Calculated results with some random noise added

formula & space group & system & functional & remark & binding energy for all-neutral constituents [eV] \\
\hline
monoclinic HfO2 & P21/c & Sr_Hf-Zr_Hf complex & approximate HSE06 & the host may rearrange around Sr_Hf(0) & -1.36 \\